Machine-learning estimates, not calculations

[ML-r²SCAN+rVV10] Si-terminated Mo5Si3 (110)/Ir (001) interface (remark: this method has passed no lab check, and failed one on pairs that react): work of separation = 4.83 J m⁻²
[ML-r²SCAN+rVV10] rhombohedral CuInO2 (11-20)/half-Heusler VFeSb (100) stack: work of separation = 1.89 J m⁻²
[ML-r²SCAN+rVV10] bcc Mo (110)/cubic LaPd3 (111) stack: work of separation = 3.37 J m⁻²
[ML-r²SCAN+rVV10] hexagonal PdTe (10-10)/orthorhombic ZrGe2 (021) stack: work of separation = 1.2 J m⁻²
[ML-r²SCAN+rVV10] cubic KMgF3 (100)/chalcopyrite CaGeN2 (001) stack: work of separation = 1.27 J m⁻²
[ML-r²SCAN+rVV10] hexagonal NbN (10-11)/rhombohedral GeSb2Te4 (0001) stack (remark: this method failed a lab check: work of separation): work of separation = 1.8 J m⁻²
[ML-r²SCAN+rVV10] orthorhombic SrSi6N8 (110)/monoclinic As2Te3 (001) stack: work of separation = 1.33 J m⁻²
[ML-r²SCAN+rVV10] Cmc21 K2S3(010) on Fm-3m TmN(100): work of separation = 0.62 J m⁻²